# Neural-network predictions for possibly hypothetical materials (not simulated directly)

MoSc3Gd2O10 (#2) (temperature: 300) was studied in ML-r²SCAN, where its κL (avg., isotopically pure, 300 K, r2SCAN-BTE) equals 3.5 W/(m·K).
Within ML-r²SCAN, GaInTeO6 (#149) is found to have a κL (avg., isotopically pure, 300 K, r2SCAN-BTE) of 14.4 W/(m·K).
Within ML-r²SCAN, RuFeTa2As2 (#6) (at 300 K) is found to have a lattice thermal conductivity without isotope scattering of 20.1 W/(m·K).
Sn9In8Sr3S18 (#9) was studied in ML-r²SCAN+rVV10, where its κL (avg., isotopically pure, 300 K, r2SCAN-BTE) equals 0.48 W/(m·K).
Within ML-r²SCAN+rVV10, SbGa2Se4 (#126) is found to have a κL (avg., isotopically pure, 300 K, r2SCAN-BTE) of 2.86 W/(m·K).
Within ML-r²SCAN, TaLiTeO6 (#146) (temperature: 300) is found to have a κL (avg., isotopically pure, 300 K, r2SCAN-BTE) of 13.9 W/(m·K).
Ba3P4O13 (P-1) (at 300 K) was studied in ML-r²SCAN, where its lattice thermal conductivity without isotope scattering equals 0.79 W/(m·K).
LaSc3O6 (Ia-3) (temperature: 300) was studied in ML-r²SCAN, where its κL (avg., isotopically pure, 300 K, r2SCAN-BTE) equals 4.0 W/(m·K).
AgNa3O2 (#58) (temperature: 300) was studied in ML-r²SCAN, where its κL (avg., isotopically pure, 300 K, r2SCAN-BTE) equals 3.18 W/(m·K).
SrP2 (#14) (at 300 K) was studied in ML-r²SCAN+rVV10, where its lattice thermal conductivity without isotope scattering equals 1.40 W/(m·K).
Within ML-r²SCAN, HgCu2GeS4 (#121) (temperature: 300) is found to have a κL (avg., isotopically pure, 300 K, r2SCAN-BTE) of 1.75 W/(m·K).
Zn2Se3S (Pc) was studied in ML-r²SCAN+rVV10, where its κL (avg., isotopically pure, 300 K, r2SCAN-BTE) equals 3.3 W/(m·K).
NbBO4 (I41/amd) (temperature: 300) was studied in ML-r²SCAN, where its κL (avg., isotopically pure, 300 K, r2SCAN-BTE) equals 41 W/(m·K).
TiBe2GeN4 (#7) (temperature: 300) was studied in ML-r²SCAN, where its κL (avg., isotopically pure, 300 K, r2SCAN-BTE) equals 41 W/(m·K).
Within ML-r²SCAN, Ca3Zn5O8 (Pmn21) (temperature: 300) is found to have a κL (avg., isotopically pure, 300 K, r2SCAN-BTE) of 7.7 W/(m·K).
Within ML-r²SCAN, Mo2BiCsO8 (#49) (at 300 K) is found to have a lattice thermal conductivity without isotope scattering of 0.93 W/(m·K).